Machine-learning estimates for materials that may not exist (not first-principles results).

ML-r2SCAN+rVV10 predicts that P63/m Si3N4(11-20) on C2/m AlNbO4(001) (remark: this method failed a lab check) has an ideal work of separation of 2.01 J m-2.
ML-r2SCAN+rVV10 predicts that SnO (001) (P4/nmm) covered by ZrO2 (001) (P42/nmc) (remark: this method failed a lab check) has an ideal work of separation of 0.43 J m-2.
ML-r2SCAN+rVV10 gives Sr2Sn (100) (Pnma) covered by Pd20Te7 (01-12) (R-3) (remark: this method failed a lab check) an ideal work of separation of 1.98 J m-2.
ML-r2SCAN+rVV10 gives PrPt2 (110) (Fd-3m) covered by WB2 (0001) (P63/mmc) (remark: this method failed a lab check) an ideal work of separation of 4.03 J m-2.
ML-r2SCAN+rVV10 gives TiN (100) (Fm-3m) covered by AlP (100) (F-43m) (remark: this method failed a lab check) an ideal work of separation of 1.46 J m-2.
ML-r2SCAN+rVV10 gives BaO (100) (Fm-3m) covered by TlBiTe2 (10-14) (R-3m) (remark: this method failed a lab check) an ideal work of separation of 0.54 J m-2.
ML-r2SCAN+rVV10 gives AgGaS2 (101) (I-42d) covered by La2GeI2 (0001) (R-3m) (remark: this method failed a lab check) an ideal work of separation of 0.20 J m-2.
ML-r2SCAN+rVV10 gives BaMgF4 (010) (Cmc21) covered by Fe (110) (Im-3m) (remark: this method failed a lab check) an ideal work of separation of 0.54 J m-2.